Estimated by a model fitted to DFT

Compound	Functional	Remark	Result
cubic ScPt3(111) deposited on cubic SrTiO3(110)	ML-predicted r2SCAN+rVV10	this method failed a lab check: work of separation	work per unit area to separate the interface into two free surfaces 1.4 J/m²
orthorhombic Cu3Al(001) deposited on cubic GaP(110)	ML-predicted r2SCAN+rVV10	this method failed a lab check: work of separation	work per unit area to separate the interface into two free surfaces 1.5 J/m²
Zr(0001)/ZrSi(111)	ML-predicted r2SCAN+rVV10	this method has passed no lab check, and failed one on pairs that react	reversible work per unit area to separate the interface into two free surfaces 3.4 J/m²
Sr(111)/CaWO4(112)	ML-predicted r2SCAN+rVV10	this method failed a lab check: a work of adhesion's change between two substrates	reversible work per unit area to separate the interface into two free surfaces 0.91 J/m²
P21/c Ba2Bi2O5(100) on Fm-3m Rb2TeCl6(111)	ML-predicted r2SCAN+rVV10	-	work per unit area to separate the interface into two free surfaces 0.33 J/m²
P4/nmm InBi(001) on Pm-3m SrTiO3(100)	ML-predicted r2SCAN+rVV10	this method failed a lab check: work of separation	work per unit area to separate the interface into two free surfaces 0.49 J/m²
Pm-3m AuZn(111) on P63/mmc WSe2(0001)	ML-predicted r2SCAN+rVV10	this method failed a lab check: work of separation	work per unit area to separate the interface into two free surfaces 0.59 J/m²
tetragonal CoSn2(110) deposited on tetragonal WSi2(001)	ML-predicted r2SCAN+rVV10	-	work per unit area to separate the interface into two free surfaces 2.25 J/m²
HfO2(110) [Pca21] deposited on cubic Cs2TeCl6(110)	ML-predicted r2SCAN+rVV10	-	work per unit area to separate the interface into two free surfaces 0.41 J/m²
tetragonal NdOCl(001) deposited on orthorhombic Sb2Se3(100)	ML-predicted r2SCAN+rVV10	-	work per unit area to separate the interface into two free surfaces 0.26 J/m²
hexagonal NbB2(0001) deposited on hexagonal ScTe(10-10)	ML-predicted r2SCAN+rVV10	-	work per unit area to separate the interface into two free surfaces 1.66 J/m²
cubic YB6(111) deposited on rhombohedral PdCoO2(0001)	ML-predicted r2SCAN+rVV10	-	work per unit area to separate the interface into two free surfaces 4.68 J/m²
Pm-3m LaCd(100) on I41/amd Mo2N(001)	ML-predicted r2SCAN+rVV10	-	work per unit area to separate the interface into two free surfaces 2.5 J/m²
Cmcm VB(010) on Fddd TiGe2(001)	ML-predicted r2SCAN+rVV10	-	work per unit area to separate the interface into two free surfaces 4.16 J/m²
Sn(100)/Ta2B(101)	ML-predicted r2SCAN+rVV10	this method has passed no lab check, and failed one on pairs that react	reversible work per unit area to separate the interface into two free surfaces 2.96 J/m²
cubic ScSe(100) deposited on tetragonal Cu2CdGeTe4(103)	ML-predicted r2SCAN+rVV10	this method failed a lab check: work of separation	work per unit area to separate the interface into two free surfaces 0.95 J/m²
rhombohedral IrF3(10-14) deposited on cubic LaN(100)	ML-predicted r2SCAN+rVV10	-	work per unit area to separate the interface into two free surfaces 3.05 J/m²
orthorhombic Pd3Te2(021) deposited on orthorhombic Ir2Si(001)	ML-predicted r2SCAN+rVV10	-	work per unit area to separate the interface into two free surfaces 2.7 J/m²
hexagonal CdS(11-20) deposited on orthorhombic Ag2BaSnS4(001)	ML-predicted r2SCAN+rVV10	-	work per unit area to separate the interface into two free surfaces 0.7 J/m²
Al3Sc(111)/OsO2(101)	ML-predicted r2SCAN+rVV10	this method has passed no lab check, and failed one on pairs that react	reversible work per unit area to separate the interface into two free surfaces 3.56 J/m²
Cmcm TlI(001) on I-42d ZnGeAs2(110)	ML-predicted r2SCAN+rVV10	-	work per unit area to separate the interface into two free surfaces 0.41 J/m²
orthorhombic YCuS2(100) deposited on tetragonal InGaP2(001) [zincblende (100)]	ML-predicted r2SCAN+rVV10	-	work per unit area to separate the interface into two free surfaces 0.68 J/m²
cubic SrN2O6(110) deposited on orthorhombic BaB2Se6(001)	ML-predicted r2SCAN+rVV10	-	work per unit area to separate the interface into two free surfaces 0.3 J/m²
Cr(110)/MoSi2(101)	ML-predicted r2SCAN+rVV10	this method has passed no lab check, and failed one on pairs that react	reversible work per unit area to separate the interface into two free surfaces 4.1 J/m²
Im-3m V(111) on P6/mmm BaAg5(0001)	ML-predicted r2SCAN+rVV10	-	work per unit area to separate the interface into two free surfaces 2.69 J/m²
cubic LaCd(110) deposited on tetragonal Dy2O2Te(103)	ML-predicted r2SCAN+rVV10	this method failed a lab check: work of separation	work per unit area to separate the interface into two free surfaces 1.5 J/m²
Cmce CoGe2(110) on Im-3m Cr(110)	ML-predicted r2SCAN+rVV10	-	work per unit area to separate the interface into two free surfaces 3.84 J/m²
tetragonal FeNi(100) deposited on cubic Ag(111)	ML-predicted r2SCAN+rVV10	-	work per unit area to separate the interface into two free surfaces 3.04 J/m²
hexagonal BaAl2O4(0001) deposited on monoclinic CaGa4O7(20-1)	ML-predicted r2SCAN+rVV10	-	work per unit area to separate the interface into two free surfaces 1.85 J/m²
hexagonal YSi2(10-10) deposited on monoclinic Ni5Ge3(100)	ML-predicted r2SCAN+rVV10	-	work per unit area to separate the interface into two free surfaces 3.36 J/m²
tetragonal RuO2(100) deposited on SnSe(010) [Cmcm]	ML-predicted r2SCAN+rVV10	this method failed a lab check: work of separation	work per unit area to separate the interface into two free surfaces 0.73 J/m²
Ca(111)/AlF3(11−20)	ML-predicted r2SCAN+rVV10	this method failed a lab check: a work of adhesion's change between two substrates	reversible work per unit area to separate the interface into two free surfaces 0.89 J/m²